Estimates for ideal, clean interfaces

estimated r2SCAN+rVV10 run on I4/mmm Pt2Si(100) on P63/mmc Hf(10-11) finished: work of interfacial separation = 4.59 J/m2
estimated r2SCAN+rVV10 run on P6/mmm YbSi2(11-21) on P63/mmc Ti(10-10) finished: work of interfacial separation = 3.9 J/m2
estimated r2SCAN+rVV10 run on I4/mmm TiGa3(112) on Pm-3m NbRh3(100) finished: work of interfacial separation = 4.21 J/m2
estimated r2SCAN+rVV10 run on Pt3Si (11-1) (C2/m) covered by ScB2 (0001) (P6/mmm) finished: work of interfacial separation = 4.96 J/m2
estimated r2SCAN+rVV10 run on NaTaO3 (001) (orthorhombic perovskite structure) with a Pb (001) overlayer (remark: this method failed a lab check: a work of adhesion's change between two substrates) finished: work of separation (WoS) = 0.37 J/m2
estimated r2SCAN+rVV10 run on I4/mmm In(101) on P-3m1 HfTe2(0001) finished: work of interfacial separation = 0.45 J/m2
estimated r2SCAN+rVV10 run on Fm-3m Cu(110) on Pna21 CdP2(100) (remark: this method failed a lab check: work of separation) finished: work of interfacial separation = 1.69 J/m2
estimated r2SCAN+rVV10 run on LuS (100) (Fm-3m) covered by Ti5Si3 (0001) (P6_3/mcm) finished: work of interfacial separation = 2.02 J/m2
estimated r2SCAN+rVV10 run on KHoS2 (10-14) (R-3m) covered by Co2MnSi (110) (Fm-3m) (remark: this method failed a lab check: work of separation) finished: work of interfacial separation = 1.21 J/m2
estimated r2SCAN+rVV10 run on VN (100) (Fm-3m) covered by Zr2Si (211) (I4/mcm) finished: work of interfacial separation = 2.81 J/m2
estimated r2SCAN+rVV10 run on Ge (111) (Fd-3m) covered by Mg3NF3 (100) (Pm-3m) finished: work of interfacial separation = 0.79 J/m2
estimated r2SCAN+rVV10 run on Zr (0001) (P6_3/mmc) covered by YGe (001) (Cmcm) finished: work of interfacial separation = 2.65 J/m2
estimated r2SCAN+rVV10 run on CuCrO2 (11-20) (R-3m) covered by HfB2 (10-11) (P6/mmm) (remark: this method failed a lab check: work of separation) finished: work of interfacial separation = 2.17 J/m2
estimated r2SCAN+rVV10 run on C2/m MgV2O6(001) on P212121 ZnO2H2(001) finished: work of interfacial separation = 0.97 J/m2
estimated r2SCAN+rVV10 run on Pb(111) on VN(110) (rock salt structure) (remark: this method has passed no lab check, and failed one on pairs that react) finished: work of separation (WoS) = 1.52 J/m2
estimated r2SCAN+rVV10 run on P-3m1 Ba3MgNb2O9(0001) on Cmcm CsCuO(110) finished: work of interfacial separation = 1.03 J/m2
estimated r2SCAN+rVV10 run on CrSi2 (10-10) (P6_222) covered by W (100) (Im-3m) (remark: this method failed a lab check: work of separation) finished: work of interfacial separation = 5.28 J/m2
estimated r2SCAN+rVV10 run on I4/mmm In(110) on P2/c MgWO4(010) (remark: this method failed a lab check: work of separation) finished: work of interfacial separation = 0.31 J/m2
estimated r2SCAN+rVV10 run on ThRh3 (100) (Pm-3m) covered by MnPt (110) (P4/mmm) finished: work of interfacial separation = 4.57 J/m2
estimated r2SCAN+rVV10 run on ThO2 (111) (fluorite structure) with a Cd (0001) overlayer (remark: this method failed a lab check: a work of adhesion's change between two substrates) finished: work of separation (WoS) = 0.48 J/m2
estimated r2SCAN+rVV10 run on Pm-3m TbHg(100) on P-3m1 CaZn2As2(0001) (remark: this method failed a lab check: work of separation) finished: work of interfacial separation = 2.02 J/m2
estimated r2SCAN+rVV10 run on Si3Ge (112) (P-4m2) [diamond structure (110)] covered by TaB2 (0001) (P6/mmm) (remark: this method failed a lab check: work of separation) finished: work of interfacial separation = 4.09 J/m2
estimated r2SCAN+rVV10 run on CdTe (110) (F-43m) covered by Ra (110) (Im-3m) (remark: this method failed a lab check: work of separation) finished: work of interfacial separation = 1.06 J/m2
estimated r2SCAN+rVV10 run on CuAu (101) (P4/mmm) covered by IrO2 (100) (P4_2/mnm) finished: work of interfacial separation = 1.83 J/m2